Machine-learning estimates, not calculations

BeO [P63mc], 0 state of Mo on interstitial sites, wurtzite by estimated r2SCAN -> migration barrier 1.74 eV
SiC [P63mc], substitutional Y on the Si sublattice diffusing with a Si vacancy, q = +1, 4H by estimated HSE06 -> migration barrier 6.23 eV
AlN, substitutional Fe on the Al sublattice diffusing with a Al vacancy in charge state -2, wurtzite by ML-estimated r2SCAN -> hopping barrier for long-range diffusion 2.46 eV
Si-I, nearest-neighbor pair of interstitial iron and oxygen at a silicon site by ML-HSE06 (remark: shallow levels aren't counted) -> position of the +1/0 level above the VBM 0.41 eV
HfO2 [P21/c], Ru migration by the interstitial mechanism, monoclinic, charge +1 by ML-r2SCAN -> activation energy for migration 3.14 eV
α-SnO [P4/nmm], Zn on the Sn site beside F in place of one O atom by ML-estimated HSE06 -> reaction energy gain for F_O(+1) + Zn_Sn(0) → F_O–Zn_Sn(+1) 0.18 eV
2H-MoS2, nearest-neighbour pair of the V_S defect and Be substituting for Mo by ML-HSE06 -> complex binding energy for total charge -2 0.91 eV
Ge (germanium), complex formed by a substitutional Zn dopant and a substitutional vanadium dopant by estimated DFT-HSE06 -> binding energy for neutral defects (isolated defects minus complex) 1.65 eV